Machine-learning estimates, not calculations

Task: estimate the ML-r²SCAN+rVV10 result for the cubic ZrO2(111)/CaIr2P2(0001) interface.
Answer: W_sep 1.1 J/m^2

Q: What does ML-r²SCAN+rVV10 give for the CaO2(001)/Ba2PCl(10-14) interface?
A: The W_sep is 1.85 J/m^2.

Q: What does ML-r²SCAN+rVV10 give for the KMgF3(100)/CaF2(110) interface?
A: The W_sep is 0.84 J/m^2.

Task: estimate the ML-r²SCAN+rVV10 result for F-43m CdS(111)B on F-43m InAs(111)A.
Answer: W_sep 1.65 J/m^2

Task: estimate the ML-r²SCAN+rVV10 result for the ScAuSn(100)/Ba2PCl(10-14) interface.
Answer: W_sep 1.25 J/m^2

Task: estimate the ML-r²SCAN+rVV10 result for Al3Sc(111) on BeO(11−20) (wurtzite structure) (remark: this method failed a lab check: a work of adhesion's change between two substrates).
Answer: W_sep 0.59 J/m^2

Task: estimate the ML-r²SCAN+rVV10 result for the AuSn(10-11)/NiAl(110) interface.
Answer: W_sep 2.09 J/m^2

Task: estimate the ML-r²SCAN+rVV10 result for Fm-3m NaBr(110) on Pca21 ZrO2(110).
Answer: W_sep 0.81 J/m^2

Task: estimate the ML-r²SCAN+rVV10 result for the In(101)/Sn(110) interface.
Answer: W_sep 1.07 J/m^2

Q: What does ML-r²SCAN+rVV10 give for the Pt(111)/CdBr2(0001) [4H polytype] interface (remark: this method failed a lab check: work of separation)?
A: The W_sep is 0.46 J/m^2.

Task: estimate the ML-r²SCAN+rVV10 result for the Na(111)/Ag(100) interface.
Answer: W_sep 1.12 J/m^2

Q: What does ML-r²SCAN+rVV10 give for Pm-3m TiRu(100) on P42/mmc PtS(110) (remark: this method failed a lab check: work of separation)?
A: The W_sep is 4.3 J/m^2.